Machine-learning estimates, not calculations

crystal; theory; remark; result
P-6m2 MoP(10-11) on P63/mmc V2GaC(10-10); ML-estimated r2SCAN+rVV10; -; work of separation per unit area 2.2 J/m^2
Imm2 Cu2GeTe3(010) on I41/amd Sn(100); ML-estimated r2SCAN+rVV10; -; work of separation per unit area 0.6 J/m^2
P63/mmc Ru(10-11) on Pm-3m SrHg(111); ML-estimated r2SCAN+rVV10; -; work of separation per unit area 2.6 J/m^2
Pa-3 PtAs2(100) on Pm-3m SrTiO3(100); ML-estimated r2SCAN+rVV10; -; work of separation per unit area 0.7 J/m^2
C2221 BaNb2O6(001) on P42/mnm TiO2(100); ML-estimated r2SCAN+rVV10; -; work of separation per unit area 0.7 J/m^2
P6/mmm LaGa2(10-11) on Pm-3n Mo3Si(110); ML-estimated r2SCAN+rVV10; -; work of separation per unit area 3.4 J/m^2
C2/m NbSb2(001) on I-42m Ag2BaGeS4(100); ML-estimated r2SCAN+rVV10; this method failed a lab check: work of separation; work of separation per unit area 1.6 J/m^2
Fm-3m Au(111) on I4/mcm Ta5Ge3(110); ML-estimated r2SCAN+rVV10; -; work of separation per unit area 3.5 J/m^2
R-3m LiCoO2(10-14) on C2/c Ba2ZnO3(001); ML-estimated r2SCAN+rVV10; -; work of separation per unit area 1.1 J/m^2
CuZn(110) on Li2O(110) (antifluorite structure); ML-estimated r2SCAN+rVV10; this method failed a lab check: a work of adhesion's change between two substrates; interface separation energy 1.1 J/m^2
Fm-3m Ir2P(100) on I4/mcm Ir3Si(101); ML-estimated r2SCAN+rVV10; -; work of separation per unit area 5.1 J/m^2
Cmcm TaB(111) on Pm-3n Cr3Si(100); ML-estimated r2SCAN+rVV10; -; work of separation per unit area 4.8 J/m^2
Li(110) on LiNbO3(11−20) (lithium niobate structure); ML-estimated r2SCAN+rVV10; this method failed a lab check: a work of adhesion's change between two substrates; interface separation energy 1.7 J/m^2
P4/mbm Mo3B2(201) on F-43m InP(110); ML-estimated r2SCAN+rVV10; this method failed a lab check: work of separation; work of separation per unit area 2.3 J/m^2
P63/mcm Y5Si3(10-10) on P4/mmm NbIr(101); ML-estimated r2SCAN+rVV10; -; work of separation per unit area 3.4 J/m^2
I41/amd YSi2(103) on Pm-3m HfRu(110); ML-estimated r2SCAN+rVV10; -; work of separation per unit area 3.1 J/m^2
Pmn21 Ag3PS4(010) on Pmn21 Cu2MgSiSe4(010); ML-estimated r2SCAN+rVV10; -; work of separation per unit area 0.7 J/m^2
Im-3m V(110) on Pnma LaLuO3(001); ML-estimated r2SCAN+rVV10; this method failed a lab check: work of separation; work of separation per unit area 2.6 J/m^2
Sb(0001) on W-ended WC(0001) (tungsten carbide structure); ML-estimated r2SCAN+rVV10; this method has passed no lab check, and failed one on pairs that react; interface separation energy 1.9 J/m^2
interface between Ba(110) and Mo2N(100); ML-estimated r2SCAN+rVV10; this method has passed no lab check, and failed one on pairs that react; interface separation energy 1.7 J/m^2
P63/mmc MnAs(10-10) on Cmcm TaB(001); ML-estimated r2SCAN+rVV10; -; work of separation per unit area 2.6 J/m^2
I4/mmm MoSi2(101) on Pnnm RuAs2(010); ML-estimated r2SCAN+rVV10; this method failed a lab check: work of separation; work of separation per unit area 2.3 J/m^2
C2/m Pt3Si(110) on Pnma LaRhO3(110); ML-estimated r2SCAN+rVV10; this method failed a lab check: work of separation; work of separation per unit area 2.7 J/m^2
Fm-3m TaN(100) on P6/mmm LaGa2(0001); ML-estimated r2SCAN+rVV10; -; work of separation per unit area 2 J/m^2